Machine-learning estimates, not calculations

Bi(011̄2) (R3̄m)/Ag₂MoO₄(110) (Fd3̄m) junction by estimated r2SCAN+rVV10 (remark: this method failed a lab check: work of separation) => work of separation 0.8 J/m²
Ni(111)/Ta-terminated Ta₂N(101̄1) (ε-Fe2N type) stack by estimated r2SCAN+rVV10 (remark: this method has passed no lab check, and failed one on pairs that react) => work of separation 4.7 J/m²
YSi₂(101) (I4₁/amd)/BaO(100) (Fm3̄m) junction by estimated r2SCAN+rVV10 (remark: this method failed a lab check: work of separation) => work of separation 1.4 J/m²
Ta(100) (Im3̄m)/MnF₂(100) (P4₂/mnm) junction by estimated r2SCAN+rVV10 (remark: this method failed a lab check: work of separation) => work of separation 2.2 J/m²
HoRh(110) (Pm3̄m)/DyH₂(110) (Fm3̄m) junction by estimated r2SCAN+rVV10 => work of separation 1.6 J/m²
VN(100) (Fm3̄m)/Mo₂N(100) (I4₁/amd) junction by estimated r2SCAN+rVV10 => work of separation 3.8 J/m²
PbBrF(001) (P4/nmm)/InP(100) (F4̄3m) junction by estimated r2SCAN+rVV10 => work of separation 0.5 J/m²
P42/n Zr3Ge(100) on P42/n Zr3Si(100) by estimated r2SCAN+rVV10 => work of separation 4.4 J/m²
W₅Si₃(101) (I4/mcm)/ZrB₂(0001) (P6/mmm) junction by estimated r2SCAN+rVV10 => work of separation 4.7 J/m²
SrRuO₃(010) (Pnma)/Ba₃SnO(110) (Pm3̄m) junction by estimated r2SCAN+rVV10 => work of separation 1.9 J/m²
YCu₅(101̄0) (P6/mmm)/Ti₂O₃(011̄2) (R3̄c) junction by estimated r2SCAN+rVV10 => work of separation 2 J/m²
VRh₃(100) (Pm3̄m)/SrS(100) (Fm3̄m) junction by estimated r2SCAN+rVV10 (remark: this method failed a lab check: work of separation) => work of separation 1.4 J/m²